ML-r2SCAN and r2SCAN+rVV10 predicts that KAc$_{3}$Sn$_{9}$Ge$_{4}$Te$_{15}$ (space group P-1) has an ε$_{inf}$ of 17.6.

ML-HSE06 gives MnOCl$_{3}$ (space group C2/c) an ε$_{inf}$ of 4.32.

ML-r²SCAN predicts that Ba$_{2}$Zn$_{2}$O$_{2}$SeS (space group P3m1) has an ε$_{inf}$ of 4.70.

ML-HSE06 gives EuMgSbF (space group P-1) an ε$_{inf}$ of 6.82.

ML-HSE06 gives SNAS (Sr$_{3}$Al$_{3}$NbSi$_{2}$O$_{14}$) an ε$_{inf}$ of 2.99.

ML-HSE06, on the structure from r2SCAN+rVV10 gives Ba$_{3}$CaY$_{4}$Cu$_{4}$S$_{12}$ (space group P2$_{1}$) an ε$_{inf}$ of 5.92.

ML-r²SCAN predicts that Tl$_{3}$NbO$_{4}$ (space group Imm2) has an electronic dielectric permittivity ε$_{el}$ (r2SCAN meta-GGA) of 4.80.

ML-r²SCAN gives LiSrPO$_{4}$ (space group P31c) an electronic dielectric permittivity ε$_{el}$ (r2SCAN meta-GGA) of 2.58.

ML-HSE06 predicts that Na$_{3}$La$_{2}$(BS$_{3}$)$_{3}$ (space group P6$_{3}$) has an ε$_{inf}$ of 4.48.

ML-r2SCAN and r2SCAN+rVV10 gives Ba$_{4}$UN$_{4}$Cl$_{2}$ (space group P2$_{1}$/m) an ε$_{inf}$ of 4.97.

ML-r²SCAN predicts that SrBeF$_{4}$ (space group Pnma) has an electronic dielectric permittivity ε$_{el}$ (r2SCAN meta-GGA) of 2.09.

ML-r2SCANh gives Mg$_{7}$Ge$_{3}$H$_{2}$O$_{14}$ (space group Pnma) an ε$_{inf}$ of 2.80.

ML-HSE06 gives NH4PO2 (space group P21/c) an ε$_{inf}$ of 2.44.

ML-HSE06 predicts that Sr5P3F (space group P63/mcm) has an ε$_{inf}$ of 6.92.

ML-HSE06 gives K$_{14}$Hf$_{7}$Sc$_{3}$Mo$_{7}$WO$_{48}$ (space group P-1) an ε$_{inf}$ of 4.72.

ML-r²SCAN predicts that PaVO$_{5}$ (space group Pnma) has an electronic dielectric permittivity ε$_{el}$ (r2SCAN meta-GGA) of 3.96.

ML-HSE06 gives V$_{3}$Sb$_{2}$O$_{10}$ (space group P4$_{2}$/mnm) an ε$_{inf}$ of 5.94.

ML-PBE0 predicts that C$_{21}$H$_{40}$N$_{8}$O$_{11}$ (space group P1) has an ε$_{inf}$ of 2.36.

ML-r2SCAN and r2SCAN+rVV10 predicts that SiGe$_{3}$Te$_{10}$ (space group Cm) has an ε$_{inf}$ of 15.0.

ML-r2SCAN and r2SCAN+rVV10 gives CsCu$_{2}$Sc$_{3}$S$_{6}$ (space group C2/m) an ε$_{inf}$ of 7.16.

ML-r²SCAN gives Al2RhO5 (space group Cmcm) an electronic dielectric permittivity ε$_{el}$ (r2SCAN meta-GGA) of 7.80.

ML-r²SCAN gives TeMoO$_{6}$ (space group P-62m) an ε$_{inf}$ of 5.32.

ML-HSE06 predicts that Mg$_{2}$MnHfO$_{6}$ (space group R3) has an ε$_{inf}$ of 4.65.

ML-r²SCAN predicts that Mg$_{3}$Al$_{2}$Si$_{3}$O$_{12}$ (space group Cm) has an ε$_{inf}$ of 2.86.

ML-r²SCAN predicts that CsSi$_{3}$P$_{2}$ (space group P2/m) has an ε$_{inf}$ of 7.68.

ML-r²SCAN gives Li$_{2}$CaGeO$_{4}$ (space group I-42m) an ε$_{inf}$ of 3.12.

ML-r²SCAN gives CsBi$_{2}$H$_{7}$ (space group C2/c) an ε$_{inf}$ of 4.45.

ML-r²SCAN gives Sr$_{2}$Pb (space group Pnma) an ε$_{inf}$ of 15.0.

ML-r2SCAN0 predicts that Na$_{4}$Zr$_{3}$O$_{7}$(O$_{2}$) (space group P1) has an ε$_{inf}$ of 3.06.

ML-HSE06, on the structure from r2SCAN+U gives ScGaCr$_{2}$O$_{6}$ (space group R3) an ε$_{inf}$ of 4.59.

ML-r2SCAN+U and HSE06 predicts that ZnIrSbO$_{6}$ (space group P4$_{2}$nm) has an ε$_{inf}$ of 6.25.

ML-r²SCAN predicts that Na$_{2}$HgSiO$_{4}$ (space group I-42m) has an ε$_{inf}$ of 3.36.